Rough figures, taken from calculations and perturbed at random.

In the approximate r²SCAN description of S on O's site next to a vacancy of O in wurtzite ZnO (P63mc), the metastable (2+/+) charge transition level above the VBM is 0.88 eV.
The approximate HSE06 value of the metastable (2-/3-) charge transition level above the VBM for a vacancy of O next to interstitial H in wurtzite BeO (P63mc) is about 8.07 eV.
With exchange and correlation described by approximate PBE0, the metastable (0/-) charge transition level above the VBM for the N_O–N_O complex in sinoite (disilicon dinitride oxide) is 3.2 eV.
Method: approximate r²SCAN; property: metastable (5+/4+) charge transition level above the VBM; structure: the C_O–V_O complex in monoclinic zirconia; value: about 1.62 eV.
Approximate r²SCAN metastable (-/2-) charge transition level above the VBM for Ge on Si's site next to Hf on Si's site in beta-Si3N4 (P63/m): 3.46 eV.
Note on the Si_Al–V_Al complex in rhombohedral lanthanum aluminate (#167) (remark: the host may rearrange around Si_Al–v_Al(+1); the host may rearrange around Si_Al–v_Al(0)): metastable (+/0) charge transition level above the VBM with approximate HSE06 is 1.04 eV.
Method: approximate r²SCAN; property: metastable (-/2-) charge transition level above the VBM; structure: the Cl_O–V_Zr complex in monoclinic zirconia (#14) (remark: Cl_O–v_Zr can rearrange into a lower defect); value: about 1.52 eV.
